ML-r2SCAN meta-GGA gives the Sc10C7(100) surface (C2/m, monoclinic) an adsorption energy of H2O by r2SCAN of -1.23 eV.
ML-r2SCAN meta-GGA gives the fcc Na(111) surface a work function of 2.75 eV.
ML-HSE06 hybrid DFT predicts that F on O's site in Ca3Hf6Bi2Pt7O26 (Fmm2) (remark: further charges may be stable) has a transition level above valence band (+1/0) of 1.59 eV.
ML-r2SCAN+rVV10 gives Ga3ZrY (Cmcm, orthorhombic) an energy of formation of -0.74 eV per atom.